Machine-learning estimates, not calculations

| compound | method | remark | work of separation [J/m²] |
|---|---|---|---|
| BaAg5 (10-10)/MgGeP2 (001) | ML-r2SCAN+rVV10 | this method failed a lab check: work of separation | 1.72 |
| Ta2C (01-11)/MgF2 (100) | ML-r2SCAN+rVV10 | this method failed a lab check: work of separation | 0.66 |
| CoGe2 (201)/ZrSiSe (001) | ML-r2SCAN+rVV10 | - | 0.47 |
| R-3m YOF(0001) on P3121 Se(10-10) | ML-r2SCAN+rVV10 | - | 0.25 |
| Im-3m Nb(110) on R-3m RbErS2(0001) | ML-r2SCAN+rVV10 | this method failed a lab check: work of separation | 0.27 |
| TiSi2 (001) (Fddd)/hexagonal CdSe (10-10) | ML-r2SCAN+rVV10 | this method failed a lab check: work of separation | 1.06 |
| I-42d SiO2(100) on R-3 BaSnF6(10-10) | ML-r2SCAN+rVV10 | - | 1.5 |
| YZn (111)/Ga4GeO8 (20-1) | ML-r2SCAN+rVV10 | this method failed a lab check: work of separation | 1.42 |
| monoclinic MoTe2 (001)/CuRhO2 (10-11) | ML-r2SCAN+rVV10 | this method failed a lab check: work of separation | 0.56 |
| ZrW2 (111)/YMg (110) | ML-r2SCAN+rVV10 | - | 3.48 |
| PdAs2 (110)/WTe2 (001) | ML-r2SCAN+rVV10 | - | 0.56 |
| Ga2AsP (001) [zincblende (100)]/Li2Te (111) | ML-r2SCAN+rVV10 | - | 0.63 |
| YP (100)/SrSnO3 (001) | ML-r2SCAN+rVV10 | this method failed a lab check: work of separation | 1.33 |
| Al3Sc (111)/β-gallia-type Al2O3 (100) stack | ML-r2SCAN+rVV10 | this method failed a lab check: a work of adhesion's change between two substrates | 0.45 |
| Pbcn AlTaO4(010) on Pnma Ca2Si(100) | ML-r2SCAN+rVV10 | - | 1.35 |
| Zr5Te4 (110)/ThTe (100) | ML-r2SCAN+rVV10 | - | 2.16 |
| YAg (100)/SiO2 (001) (I-42d) | ML-r2SCAN+rVV10 | this method failed a lab check: work of separation | 3.46 |
| Bi2Ru2O7 (100)/NiB (110) | ML-r2SCAN+rVV10 | - | 1.88 |
| HfSi (110)/SrO (100) | ML-r2SCAN+rVV10 | this method failed a lab check: work of separation | 1.08 |
| Pm-3m CsCl(110) on Pnma CaZrO3(010) | ML-r2SCAN+rVV10 | - | 0.47 |
| TiW (110) [bcc (110)]/FeNi3 (100) | ML-r2SCAN+rVV10 | - | 5.92 |
| YSi (010)/TiGe2 (001) | ML-r2SCAN+rVV10 | - | 2.18 |
| ErMg (100)/La2TiO5 (001) | ML-r2SCAN+rVV10 | this method failed a lab check: work of separation | 2.44 |
| MoSe2 (0001)/Bi2O2Te (101) | ML-r2SCAN+rVV10 | - | 0.35 |